amorphous La₀.₅₉Hf₀.₂₉Y₀.₁₂O₁.₁N₀.₃₇ was studied in ML-r²SCAN+rVV10 (remark: a learned potential made the glass), where its energy of formation equals -3.2 eV per atom.
Within ML-r²SCAN+rVV10, amorphous Al₂O₃-HfO₂-SiO₂ (36.8 mol% HfO₂ and 16.2 mol% SiO₂, balance Al₂O₃) (remark: a learned potential made the glass) is found to have an energy of formation of -3.3 eV per atom.
amorphous Si50Ti21Ca16Al13 oxide was studied in ML-r²SCAN+rVV10 (remark: a learned potential made the glass), where its energy of formation equals -3.1 eV per atom.
amorphous Sn69Sb25Ge6 oxide was studied in ML-r²SCAN+rVV10 (remark: a learned potential made the glass), where its energy of formation equals -1.7 eV per atom.
Within ML-r²SCAN+rVV10, amorphous Se₆₆Ge₁₉Hf₁₁Te₄ (remark: a learned potential made the glass) is found to have an energy of formation of -0.4 eV per atom.
amorphous Ge80Zn20 oxide was studied in ML-r²SCAN+rVV10 (remark: a learned potential made the glass), where its energy of formation equals -1.7 eV per atom.
amorphous Al47Si34Mg19 oxide was studied in ML-r²SCAN+rVV10 (remark: a learned potential made the glass), where its energy of formation equals -3.1 eV per atom.
amorphous Ga₂O₃-doped TiO₂ (16.3 mol% Ga₂O₃) was studied in ML-r²SCAN+rVV10 (remark: a learned potential made the glass), where its energy of formation equals -3.0 eV per atom.
Within ML-r²SCAN+rVV10, amorphous Si85Y7Na8 oxide (remark: a learned potential made the glass) is found to have an energy of formation of -3.0 eV per atom.
amorphous Si49Te23S28 was studied in ML-r²SCAN+rVV10 (remark: a learned potential made the glass), where its energy of formation equals -0.2 eV per atom.
Within ML-r²SCAN+rVV10, amorphous Si₀.₆₈Al₀.₃₂O₀.₆₃N₀.₈ (remark: a learned potential made the glass) is found to have an energy of formation of -1.9 eV per atom.
amorphous Sr₀.₆₁Ba₀.₃₉O₀.₆N₀.₂₇ was studied in ML-r²SCAN+rVV10 (remark: a learned potential made the glass), where its energy of formation equals -2.0 eV per atom.
amorphous P61W39 was studied in ML-r²SCAN (remark: a learned potential made the glass), where its energy of formation equals -0.1 eV per atom.
Within ML-r²SCAN+rVV10, amorphous Hf55In29C16 oxide (remark: a learned potential made the glass) is found to have an energy of formation of -3.0 eV per atom.
amorphous Ga₂O₃-SiO₂-SnO₂ (24.6 mol% SiO₂ and 11.5 mol% SnO₂, balance Ga₂O₃) was studied in ML-r²SCAN+rVV10 (remark: a learned potential made the glass), where its energy of formation equals -2.1 eV per atom.
Within ML-r²SCAN+rVV10, amorphous Ge₈₅N₁₅ (mass density 2.593 g cm⁻³) (remark: a learned potential made the glass) is found to have an energy of formation of 0.3 eV per atom.
Within ML-r²SCAN+rVV10, amorphous BaO/Al₂O₃-doped HfO₂ (11.4 mol% BaO and 3.6 mol% Al₂O₃) (remark: a learned potential made the glass) is found to have an energy of formation of -3.7 eV per atom.
amorphous ZrO₂-Ta₂O₅-TiO₂-HfO₂ (22.6 mol% TiO₂, 14.7 mol% HfO₂ and 13 mol% Ta₂O₅, balance ZrO₂) was studied in ML-r²SCAN+rVV10 (remark: a learned potential made the glass), where its energy of formation equals -3.4 eV per atom.
Within ML-r²SCAN+rVV10, amorphous Si₀.₈₁Ge₀.₁₉O₁.₂₄N₀.₅₁ (remark: a learned potential made the glass) is found to have an energy of formation of -2.1 eV per atom.
amorphous ZrO₂-B₂O₃-SiO₂ (37.9 mol% SiO₂ and 18.3 mol% B₂O₃, balance ZrO₂) was studied in ML-r²SCAN+rVV10 (remark: a learned potential made the glass), where its energy of formation equals -3.1 eV per atom.
amorphous Se₅₆Si₂₄Sb₂₀ was studied in ML-r²SCAN+rVV10 (remark: a learned potential made the glass), where its energy of formation equals -0.3 eV per atom.
Within ML-r²SCAN+rVV10, amorphous Ga₂O₃-doped HfO₂ (13 mol% Ga₂O₃) (remark: a learned potential made the glass) is found to have an energy of formation of -3.4 eV per atom.
amorphous Al45B39Si16 oxynitride with 30% N was studied in ML-r²SCAN+rVV10 (remark: a learned potential made the glass), where its energy of formation equals -2.3 eV per atom.
amorphous Se₅₉S₂₅Sb₁₁Te₅ was studied in ML-r²SCAN+rVV10 (remark: a learned potential made the glass), where its energy of formation equals 0.0 eV per atom.
Within ML-r²SCAN+rVV10, amorphous SiO₂-SrO (25 mol% SrO, balance SiO₂) (remark: a learned potential made the glass) is found to have an energy of formation of -3.1 eV per atom.
Within ML-r²SCAN+rVV10, amorphous Ge₀.₇Te₀.₃ (remark: a learned potential made the glass) is found to have an energy of formation of 0.1 eV per atom.
amorphous Fe₈₆B₉Ni₅ was studied in ML-r²SCAN (remark: a learned potential made the glass), where its energy of formation equals 0.1 eV per atom.
Within ML-r²SCAN+rVV10, amorphous Si₆₅Y₃₅ (remark: a learned potential made the glass) is found to have an energy of formation of -0.5 eV per atom.
amorphous Fe69Ge16Si15 was studied in ML-r²SCAN (remark: a learned potential made the glass), where its energy of formation equals 0.0 eV per atom.
Within ML-r²SCAN+rVV10, amorphous Ta₀.₈₆La₀.₁₄O₁.₉₃N₀.₂₉ (remark: a learned potential made the glass) is found to have an energy of formation of -2.9 eV per atom.
amorphous Sc₂O₃/TiO₂-doped HfO₂ (11.1 mol% Sc₂O₃ and 7.8 mol% TiO₂) was studied in ML-r²SCAN+rVV10 (remark: a learned potential made the glass), where its energy of formation equals -3.7 eV per atom.
amorphous Se77Zn23 oxide was studied in ML-r²SCAN+rVV10 (remark: a learned potential made the glass), where its energy of formation equals -1.2 eV per atom.